Values estimated by a neural network for known or invented materials (not first-principles results):

* NdNi₃V₄O₁₂ (R3̄): ML-r²SCAN+U shifted to the HSE06 gap c-axis refractive index at 589 nm 3.1
* FrLi2Bi (Pmmn): ML-r²SCAN shifted to the HSE06 gap + spin-orbit coupling c-axis refractive index at 589 nm 3.4
* Rb5LiMg3ScBi5 (P-1): ML-r²SCAN shifted to the HSE06 gap + spin-orbit coupling c-axis refractive index at 589 nm 3.5
* NaCaBeSi2O6F (P212121): ML-r²SCAN shifted to the HSE06 gap c-axis refractive index at 589 nm 1.6
* LiBaGdS₃ (Cmcm): ML-r²SCAN shifted to the HSE06 gap c-axis refractive index at 589 nm 2.4
* Li₂ScNpO₆ (R3̄): ML-r²SCAN shifted to the HSE06 gap c-axis refractive index at 589 nm 2.2
* RbAlSnSe4 (I-4): ML-r²SCAN+rVV10 shifted to the HSE06 gap c-axis refractive index at 589 nm 2.4
* InMg₃Bi₃ (R3̄): ML-r²SCAN shifted to the HSE06 gap + spin-orbit coupling c-axis refractive index at 589 nm 4.1
* HfPoO (P4/nmm): ML-r²SCAN shifted to the HSE06 gap + spin-orbit coupling c-axis refractive index at 589 nm 3.5
* YbVO₄ (I4₁/amd): ML-r²SCAN shifted to the HSE06 gap c-axis refractive index at 589 nm 2.1
* Ca₄ZrGa₆Pb₅O₂₀ (Cmc2₁): ML-r²SCAN+rVV10 shifted to the HSE06 gap c-axis refractive index at 589 nm 2.1
* KPSeS2 (Immm): ML-r²SCAN+rVV10 shifted to the HSE06 gap c-axis refractive index at 589 nm 2.5
* Hf2TeS3 (C2/m): ML-r²SCAN+rVV10 shifted to the HSE06 gap c-axis refractive index at 589 nm 3.6
* Ca(OH)Cl (P6₃mc): ML-r²SCAN+rVV10 shifted to the HSE06 gap c-axis refractive index at 589 nm 1.7
* Sb2Te5 (Fdd2): ML-r²SCAN+rVV10 shifted to the HSE06 gap c-axis refractive index at 589 nm 4.5
* HgTc₂O₈ (P3̄m1): ML-r²SCAN+rVV10 shifted to the HSE06 gap c-axis refractive index at 589 nm 2.2
* Ag₁₀W₃O₁₄ (P2): ML-r²SCAN+U shifted to the HSE06 gap c-axis refractive index at 589 nm 2.4
* Ta3MnCoCu2O13 (R3m): ML-r²SCAN+U shifted to the HSE06 gap c-axis refractive index at 589 nm 2.5
* K₂Hg₃S₄ (Pbca): ML-r²SCAN shifted to the HSE06 gap c-axis refractive index at 589 nm 2.5
* PaO2Br (Cmcm): ML-r²SCAN shifted to the HSE06 gap + spin-orbit coupling c-axis refractive index at 589 nm 2.2
* InS (I-42m): ML-r²SCAN+rVV10 shifted to the HSE06 gap c-axis refractive index at 589 nm 3.2
* SnHgSO (Pna2₁): ML-r²SCAN shifted to the HSE06 gap c-axis refractive index at 589 nm 3.0
* GaZn₂PN₄ (I4̄2m): ML-r²SCAN shifted to the HSE06 gap + spin-orbit coupling c-axis refractive index at 589 nm 2.2
* Ca2NiF6 (P42/mnm): ML-r²SCAN+U shifted to the HSE06 gap c-axis refractive index at 589 nm 1.5